These calculated values have been blurred a little, so none is exact

formula	space group	system	method	remark	result
zinc-blende InP	-	pair made of zinc at the indium position and antisite phosphorus on the indium sublattice	approximate HSE06	-	pair binding energy for P_In^• + Zn_In′ -> (P_In-Zn_In)^× (positive if bound) 0.32 eV
2H-MoS2	-	pair made of niobium at the molybdenum position and carbon at the sulfur position	approximate HSE06	-	pair binding energy for Fermi level in the middle of the gap (positive if bound) -0.27 eV
beta-Ga2O3	-	pair made of magnesium at the gallium position and germanium at the gallium position	approximate HSE06	-	pair binding energy for neutral pair from neutral constituents (positive if bound) 4.16 eV
hexagonal BN	-	pair made of silicon at the boron position and aluminum at the boron position	approximate HSE06	-	pair binding energy for Al_B^× + Si_B^• -> (Al_B-Si_B)^• (positive if bound) -0.04 eV
alpha-Al2O3	-	pair made of magnesium at the aluminum position and hafnium at the aluminum position	approximate HSE06	-	pair binding energy for neutral pair from neutral constituents (positive if bound) 6.51 eV
α-GaN	-	pair made of scandium at the gallium position and sulfur at the nitrogen position	approximate HSE06	-	pair binding energy for Fermi level at the conduction band minimum (positive if bound) 0.05 eV
2H-WSe2	P6_3/mmc	pair made of a selenium-site vacancy and niobium at the tungsten position	approximate HSE06	-	pair binding energy for Fermi level at the conduction band minimum (positive if bound) -0.01 eV
β-Si3N4	-	pair made of the hydrogen interstitial and oxygen at the nitrogen position	approximate HSE06	the host may rearrange around O_N–H_i(0); the host may rearrange around O_N(0)	pair binding energy for neutral pair from neutral constituents (positive if bound) 4.01 eV
monoclinic HfO2	P21/c	Sc on Hf's site next to Ti on Hf's site	approximate HSE06	the host may rearrange around Sc_Hf–Ti_Hf(+1)	pair binding energy for Sc_Hf^× + Ti_Hf^• -> (Sc_Hf-Ti_Hf)^• (positive if bound) 0.08 eV
monoclinic ZrO2	P21/c	interstitial H next to interstitial O	approximate HSE06	-	pair binding energy for H_i^• + O_i^× -> (H_i-O_i)^• (positive if bound) 0.32 eV
hexagonal La2O3	-	pair made of an oxygen-site vacancy and silicon at the lanthanum position	approximate HSE06	a level of v_O(-1) may be missing	pair binding energy for Si_La′ + V_O′ -> (Si_La-V_O)′′ (positive if bound) 1.02 eV
alpha-quartz SiO2	P3_221	pair made of carbon at the oxygen position and carbon at the oxygen position	approximate HSE06	C_O–C_O(-4) may not be converged	pair binding energy for C_O′′ + C_O′′ -> (C_O-C_O)′′′′ (positive if bound) -2.81 eV
rock-salt MgO	-	pair made of lithium at the magnesium position and lithium at the magnesium position	approximate HSE06	-	pair binding energy for neutral pair from neutral constituents (positive if bound) 1.04 eV
monoclinic HfZrO4	Pc	pair made of an oxygen-site vacancy and magnesium at the hafnium position, modeled as an ordered alloy	approximate HSE06	the host may rearrange around Mg_Hf–v_O(+2); a lower state of Mg_Hf–v_O(+2) may be missing; the host may rearrange around Mg_Hf(+1); a lower state of Mg_Hf(+1) may be missing	pair binding energy for Fermi level at the host's own trapped hole's level (positive if bound) 1.17 eV
rutile SnO2	-	pair made of gallium at the tin position and fluorine at the oxygen position	approximate HSE06	-	pair binding energy for neutral pair from neutral constituents (positive if bound) 2.63 eV
rutile TiO2	-	pair made of niobium at the titanium position and gallium at the titanium position	approximate HSE06	sensitive to the host's soft mode	pair binding energy for Ga_Ti′ + Nb_Ti^× -> (Ga_Ti-Nb_Ti)′ (positive if bound) -0.44 eV